Properties predicted by machine learning for possibly hypothetical materials (not simulated directly):

ML-r²SCAN+rVV10 with HSE06 band edges run on LiCl(100) (Fm-3m) on a Te(10-10) (P3_121) substrate finished: valence band offset ΔEv (positive if lower in Te) = -3.3 eV
ML-r²SCAN+rVV10 run on Ama2 Sr2SnS4(100) on I-42d CuInS2(110) (remark: this method failed a lab check) finished: ideal work of separation = 0.7 J/m2
an ML model of a dielectric-dependent hybrid+SOC run on SrHfO3/LaLu0.5Sc0.5O3 heterojunction on KNb0.75Sb0.25O3(001) (remark: this method failed a lab check) finished: conduction band offset ΔEc (positive if lower in SrHfO3) = 0.8 eV
an ML model of the study of adsorption in HSE06+D4 (starting from r²SCAN's structures) run on BiInTi2 (P4/mmm), (001) surface plane finished: H* adsorption energy ΔE_ads (hybrid DFT, HSE06+D4) = -1.0 eV